Within ML-r²SCAN, a neutral Al vacancy in AlPb2Ti5 (I4/mcm) (Al-rich regime) is found to have an E_f of 3.12 eV. HfO4Th (C2/c) was studied in ML-HSE06, where its estimated energy band gap equals 6.05 eV. Substitutional In on the Sn site in Se4SnZn2 (I-4) was studied in ML-r²SCAN+rVV10 with HSE06 band edges (remark: further charges may be stable), where its (0/−1) defect level above the top of the valence band equals 0.17 eV. Within ML-r²SCAN+rVV10, MgSO4·4H2O (P1) is found to have a mh* of 14.3 m_0. Within ML-HSE06 + spin-orbit coupling, the Zn0.75Mg0.25O–Zn0.8125Cd0.1875O heterointerface on AlN(0001) (remark: this method failed a lab check) is found to have a VBO (Mg0.25Zn0.75O − Cd0.1875Zn0.8125O) of -0.32 eV. A neutral Nb vacancy in HfTa2Nb2W12Os2 (C2/m) (Nb-rich) was studied in ML-r²SCAN, where its E_f equals 4.08 eV. Within an ML model of a dielectric-dependent hybrid + spin-orbit coupling, the LaYO3–Bi0.5La0.5ScO3 heterointerface on LaScO3(001) (remark: this method failed a lab check) is found to have a VBO (LaYO3 − La0.5Bi0.5ScO3) of -0.73 eV. monolayer SnSe2 on In(001) was studied in ML-r²SCAN+rVV10 with HSE06 band edges (remark: this method failed a lab check), where its n-type Schottky barrier equals 0.05 eV. YCdO3 (R3) was studied in ML-r²SCAN, where its mh* equals 4.4 m_0. The (121) surface of Fe4Ir (I4/m) was studied in ML-RPBE, where its ΔE_H (RPBE) equals -0.55 eV. Within ML-r²SCAN+rVV10, ordered Hf0.25Ti0.75O2 (Pm-3m) (at a temperature of 300 K) is found to have a κL (isotopically pure) of 3.3 W/mK. Within ML-r²SCAN+rVV10 with HSE06 band edges, a BiTi8O7(010) [Cmmm] contact on RuGe(100) [P213] (remark: this method failed a lab check) is found to have an n-type Schottky barrier of 0.34 eV. the HfO2(101) [P42/nmc]/CaZn2As2(10-11) [P-3m1] interface was studied in ML-r²SCAN+rVV10 with HSE06 band edges, where its VBO (HfO2 − CaZn2As2) equals -4.44 eV. Within ML-r²SCAN, K2Se2 (P-62m) is found to have an average electron effective mass of 0.38 m_0. Ba3MgO4 (P-43m) was studied in ML-r²SCAN, where its average electron effective mass equals 0.53 m_0. A native Se interstitial in ordered Cd2Sn0.5Ge0.5Se2S2 (I-42m) was studied in ML-HSE06 (remark: further charges may be stable), where its (+1/0) defect level above the top of the valence band equals 0.60 eV.